ML estimates (not simulated directly)

formula & symmetry & case & method & remark & result \\
\hline
HfTeS & P3m1 & - & ML-r2SCAN+rVV10 & - & Fermi-level density of states 0.0580 per eV per atom \\
NdZn2TaO6 & P-1 & (010) surface & ML-DFT (r2SCAN) & 4f levels left out & estimated Eg(surface) 3.47 eV \\